# Estimates from a network trained on simulations for known or invented materials

## a-(MgO)0.557(Al2O3)0.266(SiO2)0.177
an ML model of a learned potential results
density: 2.8 g/cm³

## a-Ge29Sb27Te33S11
an ML model of a learned potential results
density: 5.4 g/cm³